Machine-learning estimates, not calculations

When cubic Rb2TeCl6(100) with a face-centered cubic Au(100) overlayer is calculated with ML-estimated r²SCAN+rVV10 (remark: this method failed a lab check: work of separation), the work of separation is 0.3 J/m2. We ran ML-estimated r²SCAN+rVV10 on orthorhombic Te2SO7(010) with a tetragonal TaRu(101) overlayer (remark: this method failed a lab check: work of separation) and found that its work of separation is 0.9 J/m2.